Q: What does ML-r2SCAN give for Zr(SO3)2 (space group P21/c)?
A: The ε∞ is 3.35.

Task: estimate the ML-r2SCAN+rVV10 result for CoAl(110) on SiO2(100) (rutile structure) (remark: this method failed a lab check).
Answer: W_sep 0.29 J m-2

Task: estimate the ML-r2SCAN+U and HSE06 result for Ba2Sc2MnGe2Se9 (space group P-1).
Answer: ε∞ 6.83

Q: What does ML-r2SCAN give for the dilute limit of Rh doping in body-centered cubic niobium?
A: The heat of solution ΔH_sol from the pure element is -1.41 eV.

Task: estimate the ML-r2SCAN+rVV10 with HSE06 band edges result for P4/mbm Nb3B2(110) on Fm-3m ZrO2(111) (remark: this method failed a lab check).
Answer: Schottky barrier to the conduction band 1.14 eV

Q: What does ML-HSE06 give for Cd5Li2Mg2Te8 (space group P3)?
A: The ε∞ is 5.91.

Task: estimate the ML-HSE06 + spin-orbit coupling result for the InAs/Ga0.875In0.125Sb heterojunction on InSb(001) (remark: this method failed a lab check).
Answer: band offset VBM(InAs) − VBM(In0.125Ga0.875Sb) -0.39 eV

Q: What does ML-r2SCAN give for Co2Hf4Sn5 (space group P2/m)?
A: The formation energy from the elements is -0.32 eV/atom.